Neural-network predictions (not simulated directly)

| formula | symmetry | case | theory | remark | result |
|---|---|---|---|---|---|
| Al2 Pd1 V1 | P4/mmm | - | ML-r2SCAN meta-GGA | - | average interband dielectric loss factor ε″ over the 800–2500 nm band 28.3 |
| B2 Ba3 Cu1 O14 V3 | R3m | - | ML-r2SCAN+U | - | minimum lattice contribution to the thermal conductivity 0.98 W/(m·K) |
| Hf2Ge3Si | Pmma | - | ML-r2SCAN meta-GGA | - | cohesive energy of the solid 5.35 eV/atom |
| Ge1 Mn1 Zr4 | Cmmm | - | ML-r2SCAN meta-GGA | - | imaginary dielectric function ε2 (interband only) at 2 eV 22.9 |
| Al1 Co9 Hf9 Mg2 | R3̄m | - | ML-r2SCAN meta-GGA | - | volume-normalised absorption cross-section of a small spherical particle in water over 400–700 nm 11.5 μm²/μm³ |
| Y3ZrNbRuO11 | P-1 | - | ML-r2SCAN+rVV10 | - | electron DOS mass mde 4.7 m_e |
| P1 S1 Se3 Y1 | P1̄ | Zr substituting for Y | ML-r2SCAN+rVV10 with HSE06 band edges | further charges may be stable | donor ionization energy (1+/0) 0.61 eV |
| Ge3 O20 P4 Ti2 W1 | Pmmn | - | ML-r2SCAN meta-GGA | - | elastic stiffness C33 92 GPa |
| Al7 In1 S16 Sr4 | I422 | - | ML-r2SCAN shifted to the HSE06 gap | - | photon energy hν at the 10 per micron onset of direct absorption 4.57 eV |
| Ba3 Ge1 Hf2 O9 | P3̄m1 | - | ML-r2SCAN shifted to the HSE06 gap | - | νd 45.4 |
| Ni3 O8 Te1 | P1 | - | ML-r2SCAN+U | - | saturation magnetization 0.104 T |
| ZnPt2 | Fd-3m | neutral Zn vacancy, Zn-rich | ML-r2SCAN meta-GGA | - | change in net magnetisation 0.01 μB |
| Al1 O6 Sc1 Sr3 | R3̄c | - | ML-r2SCAN meta-GGA | - | frequency of the highest polar LO mode 673 cm-1 |
| Ge3 La1 Sr1 | Cmcm | - | ML-r2SCAN meta-GGA | - | electronic DOS g(EF) 0.450 per eV per atom |
| B1 S3 Sb1 Sr3 | P6₃/mmc | - | ML-r2SCAN shifted to the HSE06 gap | - | coefficient of direct absorption for 589 nm light 0.0 per μm |
| Ta2ScO6 | P321 | - | ML-r2SCAN meta-GGA | - | unscreened Drude plasma frequency ħω_p 1.60 eV |